Machine-learning estimates, not calculations

ferroelectric orthorhombic HfO2, F_i-N_i pair by ML-estimated HSE06 (remark: shallow levels aren't counted) → ε(+2/+1) − E_V 1.56 eV
θ-Al2O3, La_Al-Zr_Al complex by ML-predicted HSE06 (remark: shallow levels aren't counted) → energy of the 0/-1 transition above the valence band top 5.67 eV
4H-SiC (P63mc), complex of substitutional nitrogen on the silicon sublattice and interstitial chromium by surrogate HSE06 (remark: shallow levels aren't counted) → E(+1/0) − E_VBM 2.09 eV
diamond cubic Si, Pt on Si's site next to interstitial Be by ML-HSE06 (remark: shallow levels aren't counted) → ε(0/-1) − E_V 0.89 eV